These calculated values have been blurred a little, so none is exact

Within approximate HSE06 hybrid DFT, the F–Mn complex (F<sub>i</sub>–Mn<sub>Ga</sub>) in wurtzite GaN (No. 186) (remark: Mn_Ga–F_i can rearrange into a lower defect) is found to have a (1+/2+) defect level below the bottom of the conduction band of 2.64 eV.
Within approximate HSE06 hybrid DFT, a Ti substitutional on Si in beta-Si<sub>3</sub>N<sub>4</sub> is found to have a (2−/1−) defect level below the bottom of the conduction band of -0.54 eV.
The F–C complex (F<sub>i</sub>–C<sub>O</sub>) in quartz (SiO<sub>2</sub>) (No. 154) was studied in approximate HSE06 hybrid DFT (remark: C_O–F_i can rearrange into a lower defect), where its (0/1+) defect level below the bottom of the conduction band equals 5.33 eV.